# Predictions of a model fitted to DFT (not simulated directly)

Task: estimate the ML-DFT-r2SCAN result for Ba2Y4Ge3Bi [P-4m2].
Answer: interband contribution to ε2 at 0.75 eV 12

Q: What does ML-r²SCAN+U give for Mg2CoF6 [Cc]?
A: The energy offset of the next same-spin conduction band is 0.1 eV.